Surrogate-model predictions

α-quartz silicon dioxide, Lu-S pair (Lu_Si–S_O) | ML-predicted HSE06 (remark: shallow levels aren't counted) | (1+/0) charge transition level below the CBM: 5.37 eV